Estimates for ideal, clean interfaces

ML-predicted r²SCAN+rVV10 gives the TiC (100) (Fm3̄m)/SrTe (100) (Fm3̄m) interface (remark: this method failed a lab check: work of separation) a work of separation of 0.48 J/m².
ML-predicted r²SCAN+rVV10 gives the PbWO₄ (101)–Al (111) interface (remark: this method failed a lab check: a work of adhesion's change between two substrates) a work of separation of 0.72 J/m².
ML-predicted r²SCAN+rVV10 predicts that I-42m V3S(110) on C2/m In2Si2O7(010) (remark: this method failed a lab check: work of separation) has a work of separation of 2.72 J/m².
ML-predicted r²SCAN+rVV10 predicts that the Fe (100) (Im3̄m)/NbAs (001) (I4₁md) interface has a work of separation of 4.2 J/m².